To the reader: each result here is what a machine-learned model estimates the named functional would give, not a calculation or measurement. Some random noise has been added.

Next is MoB (112) (α-MoB type) covered first with 5.2 H atoms per square nanometre and then with AgMg (110) (remark: this method has passed no lab check, and failed one on pairs that react), where ML-estimated r²SCAN+rVV10 puts the relaxed separation energy per unit area at about 2.1 J/m^2.
What does ML-estimated r²SCAN+rVV10 give for the relaxed work of separation of a film of Pd (001) on MgO (110) (rock salt type) with a sheet density of 1.4e15 C atoms per cm² at the interface (remark: this method failed a lab check: a work of adhesion's change between two substrates)? 1.9 J/m^2.
Based on ML-estimated r2SCAN meta-GGA, the relaxed separation energy per unit area for TiN (001) deposited over S at 0.42 monolayer coverage on PtSi (011) (MnP type) (remark: not checked against measurements) is estimated at about 1.0 J/m^2.
Note on an overlayer of Al3Sc (111) on HfSi (210) (FeB type) with Cl at 4.7 atoms per nm² at the buried interface (remark: not checked against measurements): film-substrate work of separation (including relaxation, with the impurity remaining on the surface where it is more stable) with ML-estimated r2SCAN meta-GGA is about 0.7 J/m^2.
For Cu (001)/B-terminated TiB2 (0001) (aluminium diboride type) with 12.6 atoms of Si per square nanometre between film and substrate (remark: this method has passed no lab check, and failed one on pairs that react), we find the ML-estimated r²SCAN+rVV10 relaxed separation energy per unit area to be 3.37 J/m^2.
The ML-estimated r²SCAN+rVV10 data give the relaxed separation work for the Ru (0001)/B-terminated NbB2 (0001) (aluminium diboride type) boundary decorated with 1/3 ML of F (remark: this method has passed no lab check, and failed one on pairs that react) as about 1.4 J/m^2.
According to ML-estimated r²SCAN+rVV10, the relaxed separation work (lower of the values for leaving the impurity on the film or on the substrate) for B-terminated VB2 (0001) (aluminium diboride type) covered first with 7.4 N atoms per square nanometre and then with Ru (0001) (remark: this method has passed no lab check, and failed one on pairs that react) equals about 2.52 J/m^2.
